Pm-3m BaMoO3(110) on P-3m1 Ta2C(10-10) | ML-r²SCAN+rVV10 | contact potential difference -0.69 eV
Sn$_{4}$In$_{2}$Sc$_{3}$ (Amm2) | ML-r²SCAN | interband ε$_{2}$ at 1.5 eV 32.7
NpMgBa$_{2}$O$_{6}$ (Fm$\bar{3}$m) | ML-r²SCAN | upper limit of the phonon spectrum 743 cm^-1
CoYLaSi$_{6}$ (P$\bar{3}$m1) | ML-r²SCAN | spin polarization of the current 5 %
NiY$_{4}$GeSe$_{3}$S (I4/mmm) | ML-r²SCAN+rVV10 | 550 nm reflectance 29.1 %
Co$_{4}$BaSb$_{2}$ (R$\bar{3}$m) | ML-r²SCAN | SOC-corrected formation energy -0.16 eV/atom
CuZn2InTe2Se2 (C2) | ML-r²SCAN+rVV10 | hole density-of-states effective mass 1.01 mₑ
BaGe$_{6}$N$_{8}$ (Imm2) | ML-r²SCAN | sub-gap reflectivity R 0.148
ZrBaSeS$_{2}$ (Pnma) | ML-r²SCAN | cell volume per atom 26.0 Å³ per atom
Ta$_{2}$Sr$_{7}$O$_{12}$ (P2/c), temp. 300 K | ML-r²SCAN | volumetric heat capacity at constant volume 2.23 MJ/(m³ K)
V$_{2}$Ta$_{4}$C (Fd$\bar{3}$m) | ML-r²SCAN | volume magnetization μ$_{0M}$ 0.016 T
V$_{3}$AlTa$_{4}$LiO$_{16}$ (C2) | ML-r²SCAN+U | cell volume per atom 10.9 Å³ per atom
F-43m GaP(110) on Pnnm RuSb2(110), fit 2 | ML-r²SCAN+rVV10 with HSE06 band edges | ΔE$_{c}$ (GaP relative to RuSb$_{2}$) 1.43 eV
NbIr2 (Fd-3m) | ML-r²SCAN | DOS at E$_{F}$ 0.89 per eV per atom
SnBi$_{2}$SrO$_{6}$ (R3) | ML-HSE | predicted direct gap E$_{g}$^dir 4.16 eV
InTiO(PO4) (Pna21) | ML-r²SCAN + spin-orbit coupling | E$_{g}$ (r2SCAN+SOC) 1.89 eV